Machine-learning estimates for materials that may not exist

SrBeCuO3 (space group C2/m) by ML-r²SCAN shifted to the HSE06 gap => direct absorption edge (α = 1 μm⁻¹) 3.7 eV
C4H2N2MnO5S (space group P21) by ML-r²SCAN+rVV10 shifted to the HSE06 gap => direct absorption edge (α = 1 μm⁻¹) 3.1 eV
Cs2TlInBr6 (space group Fm-3m) by ML-r²SCAN+rVV10 shifted to the HSE06 gap => direct absorption edge (α = 1 μm⁻¹) 2.9 eV
RbSCAs (space group Pnma) by ML-r²SCAN+rVV10 shifted to the HSE06 gap => direct absorption edge (α = 1 μm⁻¹) 3.7 eV
Na4P2O7 (space group P212121) by ML-r²SCAN shifted to the HSE06 gap => direct absorption edge (α = 1 μm⁻¹) 7.3 eV
Na2HF (space group R-3m) by ML-r²SCAN shifted to the HSE06 gap => direct absorption edge (α = 1 μm⁻¹) 5.8 eV
Fr3RbGdGa3S8 (space group C2/c) by ML-r²SCAN+rVV10 shifted to the HSE06 gap => direct absorption edge (α = 1 μm⁻¹) 4.0 eV
RuTe7S4O28 (space group P1) by ML-r²SCAN+rVV10 shifted to the HSE06 gap => direct absorption edge (α = 1 μm⁻¹) 2.7 eV
Mg3PdO2(BO3)2 (space group C2/m) by ML-r²SCAN shifted to the HSE06 gap => direct absorption edge (α = 1 μm⁻¹) 3.2 eV
Sr3Bi2Si3O12 (space group Ia-3d) by ML-r²SCAN shifted to the HSE06 gap => direct absorption edge (α = 1 μm⁻¹) 4.7 eV
TlYCu2Cl6 (space group R-3) by ML-r²SCAN shifted to the HSE06 gap + spin-orbit coupling => direct absorption edge (α = 1 μm⁻¹) 3.9 eV
RuAl2Te4 (space group P1) by ML-r²SCAN+rVV10 shifted to the HSE06 gap => direct absorption edge (α = 1 μm⁻¹) 1.8 eV
SrGa2SiO6 (space group C2/c) by ML-r²SCAN shifted to the HSE06 gap => direct absorption edge (α = 1 μm⁻¹) 5.2 eV
C24F30V2Sr2O2 (space group P-1) by ML-r²SCAN+rVV10 shifted to the HSE06 gap => direct absorption edge (α = 1 μm⁻¹) 3.4 eV
Ba3Ge2As4 (space group C2/c) by ML-r²SCAN+rVV10 shifted to the HSE06 gap => direct absorption edge (α = 1 μm⁻¹) 1.4 eV
CsRbNa2Cd2H8 (space group Cmcm) by ML-r²SCAN shifted to the HSE06 gap => direct absorption edge (α = 1 μm⁻¹) 4.5 eV
CaAgCoF6 (space group P-31c) by ML-r²SCAN+U shifted to the HSE06 gap => direct absorption edge (α = 1 μm⁻¹) 2.9 eV
LuScO2I2 (space group Pmm2) by ML-r²SCAN+rVV10 shifted to the HSE06 gap => direct absorption edge (α = 1 μm⁻¹) 4.1 eV
CsK4F5 (space group Immm) by ML-r²SCAN+rVV10 shifted to the HSE06 gap => direct absorption edge (α = 1 μm⁻¹) 8.0 eV
C4H16In2N2Se7Sb2 (space group C2/c) by ML-r²SCAN+rVV10 shifted to the HSE06 gap => direct absorption edge (α = 1 μm⁻¹) 3.2 eV
Al2Mg2Se5 (space group C2/m) by ML-r²SCAN+rVV10 shifted to the HSE06 gap => direct absorption edge (α = 1 μm⁻¹) 3.0 eV
Cs2Se2 (space group Pbam) by ML-r²SCAN+rVV10 shifted to the HSE06 gap => direct absorption edge (α = 1 μm⁻¹) 2.6 eV
Mg2Sn3Se8 (space group P-3m1) by ML-r²SCAN+rVV10 shifted to the HSE06 gap => direct absorption edge (α = 1 μm⁻¹) 1.5 eV
MnH24C34N16 (space group Aem2) by ML-r²SCAN+rVV10 shifted to the HSE06 gap => direct absorption edge (α = 1 μm⁻¹) 3.7 eV